# Learned estimates of DFT results for real and hypothetical materials

When amorphous Ge9Sb29Te21Se41 (at.%) is calculated with ML-r2SCAN+rVV10 (remark: a learned potential made the glass), the energy of formation from the elements is -0.12 eV/atom.